Estimates for ideal, clean interfaces

rhombohedral Sr$_2$NI(0001) with a rhombohedral BaTiO$_3$(11$\bar{2}$0) overlayer by ML-estimated r2SCAN+rVV10 → work of separation (WoS) 0.27 J/m²
P-AuBr(001) with a hexagonal Mg(10$\bar{1}$1) overlayer by ML-estimated r2SCAN+rVV10 (remark: this method failed a lab check: work of separation) → work of separation (WoS) 0.78 J/m²
rhombohedral RbLuO$_2$(10$\bar{1}$4) with a rhombohedral Bi$_4$Se$_3$(0001) overlayer by ML-estimated r2SCAN+rVV10 (remark: this method failed a lab check: work of separation) → work of separation (WoS) 0.42 J/m²
tetragonal TiAl(101) with a cubic Nb$_3$Al$_2$C(110) overlayer by ML-estimated r2SCAN+rVV10 → work of separation (WoS) 3.57 J/m²
tetragonal CoSn$_2$(101) with a cubic ZrRu(100) overlayer by ML-estimated r2SCAN+rVV10 → work of separation (WoS) 3.64 J/m²
tetragonal Ta$_4$N$_5$(001) with a rock-salt GdSb(100) overlayer by ML-estimated r2SCAN+rVV10 → work of separation (WoS) 1.79 J/m²
triclinic Nb$_2$Se$_9$(010) with a fcc Rh(110) overlayer by ML-estimated r2SCAN+rVV10 (remark: this method failed a lab check: work of separation) → work of separation (WoS) 2.55 J/m²
orthorhombic Pb$_2$OClF(001) with an orthorhombic Mo$_2$C(010) overlayer by ML-estimated r2SCAN+rVV10 (remark: this method failed a lab check: work of separation) → work of separation (WoS) 1.54 J/m²
cubic Nb$_3$Al$_2$C(100) with a cubic PdCu$_3$(100) overlayer by ML-estimated r2SCAN+rVV10 → work of separation (WoS) 3.83 J/m²
cubic ZrRh$_3$(100) with a L12 CuAu$_3$(110) overlayer by ML-estimated r2SCAN+rVV10 → work of separation (WoS) 3.52 J/m²
monoclinic CuAl(11$\bar{2}$) with a bcc Cs(110) overlayer by ML-estimated r2SCAN+rVV10 → work of separation (WoS) 0.9 J/m²
cubic Rb$_2$O(111) with a tetragonal Ti$_2$N(110) overlayer by ML-estimated r2SCAN+rVV10 (remark: this method failed a lab check: work of separation) → work of separation (WoS) 0.76 J/m²